Surrogate-model predictions

compound  symmetry  system  functional  binding energy (positive if they attract) (Fermi level at mid-gap) [eV]
monoclinic hafnium dioxide  P21/c  (As_O + Lu_Hf) complex  ML-HSE06  -0.22